Estimates for ideal, clean interfaces

formula  functional  work per unit area to separate the interface into two free surfaces [J/m^2]
Cd(101̄1) grown on TaN(101̄1) [P6̄2m]  ML-estimated r2SCAN+rVV10  1.71
PtGe(001) grown on Cr(100)  ML-estimated r2SCAN+rVV10  3.14